Neural-network predictions for possibly hypothetical materials (not simulated directly):

ML-r2SCAN meta-GGA run on Re3Cr on amorphous ZrO2 (remark: a learned potential made the glass; this method failed a lab check) finished: effective gate work function φ_m,eff = 4.2 eV
ML-r2SCAN meta-GGA run on Nb3Ba on amorphous HfO2 (remark: a learned potential made the glass; this method failed a lab check) finished: effective gate work function φ_m,eff = 3.3 eV
ML-r2SCAN meta-GGA run on amorphous HfO₂ covered by CdAu (remark: a learned potential made the glass; this method failed a lab check) finished: effective gate work function φ_m,eff = 4.1 eV
ML-r2SCAN meta-GGA run on amorphous Al₂O₃ covered by PtHf (remark: a learned potential made the glass; this method failed a lab check) finished: effective gate work function φ_m,eff = 3.9 eV
ML-r2SCAN meta-GGA run on amorphous ZrO₂ covered by crystalline Mn (remark: a learned potential made the glass; this method failed a lab check) finished: effective gate work function φ_m,eff = 4.1 eV
ML-r2SCAN meta-GGA run on amorphous ZrO₂ covered by Ir₃Ru, with 7 interfacial O atoms per nm² (remark: a learned potential made the glass; this method failed a lab check) finished: effective gate work function φ_m,eff = 5.8 eV
ML-r2SCAN meta-GGA run on WAl on amorphous Al2O3 with 4.5 O/nm² between them (remark: a learned potential made the glass; this method failed a lab check) finished: effective gate work function φ_m,eff = 4.1 eV
ML-r2SCAN meta-GGA run on amorphous ZrO₂ covered by SrIr (remark: a learned potential made the glass; this method failed a lab check) finished: effective gate work function φ_m,eff = 3.6 eV
ML-r2SCAN meta-GGA run on amorphous HfSiO₄ covered by crystalline CrPt, with 7 interfacial O atoms per nm² (remark: a learned potential made the glass; this method failed a lab check) finished: effective gate work function φ_m,eff = 5.8 eV
ML-r2SCAN meta-GGA run on BeTi on amorphous ZrO2 (remark: a learned potential made the glass; this method failed a lab check) finished: effective gate work function φ_m,eff = 3.8 eV
ML-r2SCAN meta-GGA run on Mo3Si on amorphous HfSiO4 (remark: a learned potential made the glass; this method failed a lab check) finished: effective gate work function φ_m,eff = 4.2 eV
ML-r2SCAN meta-GGA run on amorphous SiO₂ covered by crystalline MgNb (remark: a learned potential made the glass; this method failed a lab check) finished: effective gate work function φ_m,eff = 3.4 eV
ML-r2SCAN meta-GGA run on BaSn on amorphous ZrO2 (remark: a learned potential made the glass; this method failed a lab check) finished: effective gate work function φ_m,eff = 3.5 eV
ML-r2SCAN meta-GGA run on amorphous ZrO₂ covered by crystalline W₃Pt (remark: a learned potential made the glass; this method failed a lab check) finished: effective gate work function φ_m,eff = 4.2 eV
ML-r2SCAN meta-GGA run on Sc3Si on amorphous SiO2 (remark: a learned potential made the glass; this method failed a lab check) finished: effective gate work function φ_m,eff = 3.3 eV
ML-r2SCAN meta-GGA run on amorphous HfO₂ covered by Re₃Rh (remark: a learned potential made the glass; this method failed a lab check) finished: effective gate work function φ_m,eff = 4.3 eV
ML-r2SCAN meta-GGA run on amorphous ZrO₂ covered by Rh₃Ti, with 2 interfacial O atoms per nm² (remark: a learned potential made the glass; this method failed a lab check) finished: effective gate work function φ_m,eff = 4.5 eV
ML-r2SCAN meta-GGA run on amorphous ZrO₂ covered by RePt (remark: a learned potential made the glass; this method failed a lab check) finished: effective gate work function φ_m,eff = 4.6 eV
ML-r2SCAN meta-GGA run on crystalline ReRu on amorphous HfO2 (remark: a learned potential made the glass; this method failed a lab check) finished: effective gate work function φ_m,eff = 4.4 eV
ML-r2SCAN meta-GGA run on ReZn on amorphous HfO2 (remark: a learned potential made the glass; this method failed a lab check) finished: effective gate work function φ_m,eff = 3.8 eV
ML-r2SCAN meta-GGA run on amorphous Al₂O₃ covered by CaZr, with 7 interfacial O atoms per nm² (remark: a learned potential made the glass; this method failed a lab check) finished: effective gate work function φ_m,eff = 3.2 eV
ML-r2SCAN meta-GGA run on amorphous ZrO₂ covered by crystalline Mo₃YN₄, with 7 interfacial O atoms per nm² (remark: a learned potential made the glass; this method failed a lab check) finished: effective gate work function φ_m,eff = 4.6 eV
ML-r2SCAN meta-GGA run on largely disordered LaNi on amorphous ZrO2 (remark: a learned potential made the glass; this method failed a lab check) finished: effective gate work function φ_m,eff = 3.5 eV
ML-r2SCAN meta-GGA run on amorphous ZrO₂ covered by crystalline Hf₃SiN₄ (remark: a learned potential made the glass; this method failed a lab check) finished: effective gate work function φ_m,eff = 4.1 eV
ML-r2SCAN meta-GGA run on amorphous HfO₂ covered by largely disordered Os₃Ca, with 2 interfacial O atoms per nm² (remark: a learned potential made the glass; this method failed a lab check) finished: effective gate work function φ_m,eff = 3.9 eV
ML-r2SCAN meta-GGA run on amorphous SiO₂ covered by crystalline Re (remark: a learned potential made the glass; this method failed a lab check) finished: effective gate work function φ_m,eff = 4.5 eV
ML-r2SCAN meta-GGA run on amorphous SiO₂ covered by MoPt (remark: a learned potential made the glass; this method failed a lab check) finished: effective gate work function φ_m,eff = 4.6 eV
ML-r2SCAN meta-GGA run on amorphous HfO₂ covered by largely disordered BaW (remark: a learned potential made the glass; this method failed a lab check) finished: effective gate work function φ_m,eff = 3.3 eV
ML-r2SCAN meta-GGA run on PdTi on amorphous HfO2 with 7 O/nm² between them (remark: a learned potential made the glass; this method failed a lab check) finished: effective gate work function φ_m,eff = 4.1 eV
ML-r2SCAN meta-GGA run on amorphous Al₂O₃ covered by W₃Ca (remark: a learned potential made the glass; this method failed a lab check) finished: effective gate work function φ_m,eff = 3.3 eV
ML-r2SCAN meta-GGA run on amorphous HfO₂ covered by crystalline Ag₃Zr (remark: a learned potential made the glass; this method failed a lab check) finished: effective gate work function φ_m,eff = 3.8 eV
ML-r2SCAN meta-GGA run on amorphous SiO₂ covered by Si₃Y (remark: a learned potential made the glass; this method failed a lab check) finished: effective gate work function φ_m,eff = 3.7 eV